This document contains no calculations or measurements, only machine-learned estimates of what each named method would give. Some random noise has been added.

We report the ML-estimated r2SCAN segregation energy (negative when the best interface site is more stable than a site inside the semiconductor) for the Pt_i defect at the Ge(001) face beneath a layer of Lu3Si5 (remark: an idealized interface) as -3.08 eV.
Estimated minimum segregation energy (interface minus semiconductor interior, at the most favourable site) for an interface between V3Sn and Si(110) containing substitutional C on the Si site (remark: an idealized interface) (ML-estimated r2SCAN): -1.70 eV.
With exchange and correlation described by ML-estimated r2SCAN, the bulk-to-interface segregation energy for one Mn atom in an interstitial position placed at the Er-on-Si(111) interface (remark: an idealized interface) is -1.3 eV.
If ML-estimated r2SCAN is used for Bi on the Si sublattice placed at the Sn (white tin)-on-Si(111) interface (remark: an idealized interface), the resulting segregation energy per dopant atom is about -1.48 eV.
For the best-site segregation energy (interface minus semiconductor interior) for an interface between amorphous Al2Ti2O7 and Si(001) containing a single Fe interstitial (remark: an idealized interface; a learned potential made the glass), the ML-estimated r2SCAN value is 0.13 eV.
Using ML-estimated r2SCAN, we find that the segregation energy per dopant atom for a single Ru interstitial at the interface of HfGe2 on Ge(001) (remark: an idealized interface) is -2.5 eV.
System: one Au atom in an interstitial position at the Si(001) face beneath a layer of Cd (remark: an idealized interface); functional: ML-estimated r2SCAN; segregation energy per dopant atom: -2.8 eV.
Note that the ML-estimated r2SCAN segregation energy (dopant energy at the best interface site minus that inside the semiconductor) for interstitial C at the interface of NiP3 (relaxed from COD 1526484) on Si(110) (remark: an idealized interface) is -1.7 eV.
Entry for the B interstitial at the plane of contact between YGa2 and SiGe(110) (remark: an idealized interface): ML-estimated r2SCAN interface segregation energy (lowest-energy interface site minus semiconductor bulk site) = -3.30 eV.
Modelling an extra Ag atom between lattice sites at the interface of Si(001) with an overlayer of NiB (remark: an idealized interface) with ML-estimated r2SCAN, one finds that the segregation energy per atom (most stable interface position minus a position inside the semiconductor) is -2.35 eV.
When the Se-on-Si substitution sitting between the Yb3Ge5 (AlB2 type with ordered vacancies) film and the Si(111) surface (remark: an idealized interface) is treated with ML-estimated r2SCAN, the solute segregation energy (energy with the dopant at its preferred interface site less that with it in the semiconductor) is about -1.4 eV.
The segregation energy (negative when the best interface site is more stable than a site inside the semiconductor) that ML-estimated r2SCAN assigns to Mg substituting for Si placed at the NbGe2 (CrSi2 type)-on-Si(111) interface (remark: an idealized interface) is -2.9 eV.
ML-estimated r2SCAN predicts the interface segregation energy (lowest-energy interface site minus semiconductor bulk site) for N on the Ge sublattice in the interfacial region of V3Pt/Ge(110) (remark: an idealized interface) to be -2.89 eV.
